Crystal, Symmetry, Theory, Bulk modulus [GPa]
AgGaCl4, I-4, ML-r²SCAN, 9.6